Formula, Method, GB segregation free energy [eV]
Mg in Ti at 850 K, ML-r²SCAN, -0.2
C-doped Pt at 850 K, ML-r²SCAN, -0.3
Sr-doped Co at 500 K, ML-r²SCAN, -2.0
Bi-doped Cu at 900 K, ML-r²SCAN, -1.0
Zn-doped Ru at 900 K, ML-r²SCAN, -0.5
Y-doped Ni at 500 K, ML-r²SCAN, -1.7
In-doped Cu at 650 K, ML-r²SCAN, -0.6
Pd-doped Rh at 850 K, ML-r²SCAN, -0.2
S-doped Au at 450 K, ML-r²SCAN, -0.7
La-doped Ti at 500 K, ML-r²SCAN, -0.5
Na-doped Mo at 600 K, ML-r²SCAN, -1.2
N in Pt at 650 K, ML-r²SCAN, -0.4
I-doped Ni at 800 K, ML-r²SCAN, -1.3
Sr in Co at 700 K, ML-r²SCAN, -2.0
Pb-doped Pd at 800 K, ML-r²SCAN, -0.3
F dissolved in Co (hcp) at 900 K, ML-r²SCAN, -1.1